# Neural-network predictions for real and hypothetical materials (not first-principles results)

Calculations on monoclinic mercury titanium oxide Hg₂Ti₃O₈ (#12) with ML-HSE06 hybrid DFT yield a high-frequency dielectric constant of 5.21.

With ML-DFT (PBEsol), we obtain for the (101) surface of CsGa11Au2 (Pnma) an electron work function of 3.55 eV.

With ML-r2SCAN meta-GGA, we obtain for a crystalline Ag₃Re gate electrode on a-ZrO₂, with 2 O/nm² at the interface (remark: a learned potential made the glass) an unrelaxed W_sep of 1.79 J m-2.

Calculations on the MoPt₂Si₃/β-Ga₂O₃ (100) interface with ML-r2SCAN meta-GGA yield a specific interfacial energy of -0.08 J m-2.